Within ML-DFT-r2SCAN, lithium molybdate (Li2MoO4) in Fmmm, #69 is found to have a Young's modulus of 55 GPa.
Within ML-DFT-r2SCAN, Mo5Ge3 in I4/mcm, #140 is found to have a Young's modulus of 269 GPa.